Rough figures, taken from calculations and perturbed at random

{"compound": "diamond cubic Si", "space_group": "Fd-3m", "system": "Pt on Si's site next to interstitial C", "method": "approximate HSE", "remark": "Pt_Si–C_i(0) can rearrange into a lower defect; the host may rearrange around Pt_Si–C_i(0); Pt_Si–C_i can rearrange into a lower defect", "(0/+1) thermodynamic transition level above the valence band edge [eV]": 0.25}
{"compound": "corundum (alumina)", "system": "point defect Zn_Al", "method": "approximate HSE", "(0/+1) thermodynamic transition level above the valence band edge [eV]": 0.54}
{"compound": "4H-silicon carbide", "system": "P_Si-v_Si complex", "method": "approximate HSE", "remark": "P_Si–v_Si can rearrange into a lower defect", "(-2/-1) thermodynamic transition level above the valence band edge [eV]": 2.11}
{"compound": "gallium phosphide", "system": "S_P-v_P complex", "method": "approximate HSE", "remark": "S_P–v_P(-1) can rearrange into a lower defect; the host may rearrange around S_P–v_P(-1); S_P–v_P(-2) can rearrange into a lower defect; S_P–v_P can rearrange into a lower defect", "(-2/-1) thermodynamic transition level above the valence band edge [eV]": 2.38}
{"compound": "2H-molybdenum disulfide", "space_group": "P63/mmc, hexagonal", "system": "Cl_S-Re_Mo complex", "method": "approximate HSE", "remark": "at or just beyond a band edge in HSE06", "(-1/0) thermodynamic transition level above the valence band edge [eV]": 1.12}
{"compound": "cuprous oxide", "space_group": "Pn-3m, cubic", "system": "point defect Mg_Cu", "method": "approximate HSE", "(0/+1) thermodynamic transition level above the valence band edge [eV]": 2}
{"compound": "ordered Hf0.5Zr0.5O2", "space_group": "Pc, monoclinic", "system": "Ga_Hf-N_O complex, ordered alloy", "method": "approximate HSE", "(+2/+3) thermodynamic transition level above the valence band edge [eV]": 2.16}
{"compound": "alpha-quartz SiO2", "space_group": "P3221", "system": "Hf on Si's site next to interstitial Li", "method": "approximate HSE", "remark": "the host may rearrange around Hf_Si–Li_i(-1)", "(-1/+1) thermodynamic transition level above the valence band edge [eV]": 5.74}
{"compound": "polar orthorhombic hafnium oxide", "space_group": "Pca21, orthorhombic", "system": "Al_Hf-N_O complex", "method": "approximate HSE", "(+1/+3) thermodynamic transition level above the valence band edge [eV]": 1.8}
{"compound": "monoclinic ZrO2", "space_group": "P21/c", "system": "Ga on Zr's site next to Ti on Zr's site", "method": "approximate HSE", "remark": "the host may rearrange around Ga_Zr–Ti_Zr(+1)", "(0/+1) thermodynamic transition level above the valence band edge [eV]": 0.75}
{"compound": "tetragonal strontium titanate", "space_group": "I4/mcm, tetragonal", "system": "F_O-v_Sr complex", "method": "approximate HSE", "remark": "sensitive to the host's soft mode; the perfect host can distort, which the reference lacks; the host may rearrange around F_O–v_Sr(+2); a lower state of F_O–v_Sr(+2) may be missing", "(-1/+2) thermodynamic transition level above the valence band edge [eV]": 1.22}
{"compound": "rhombohedral LaAlO3", "space_group": "R-3c", "system": "Mg on Al's site", "method": "approximate HSE", "(+1/+2) thermodynamic transition level above the valence band edge [eV]": 0.42}